A fitted model's guesses for real and hypothetical materials (not calculations).

With ML-r²SCAN+rVV10 with HSE06 band edges, we obtain for the rhombohedral KPrS2 (10-14)/α-GaGeTe (0001) interface (remark: 4f levels left out) a valence offset (film less substrate) of -0.77 eV. Calculations on CoBeB (space group P-62m) with ML-r²SCAN yield a mean linear thermal expansion at 300 K of 8.7 ppm/K.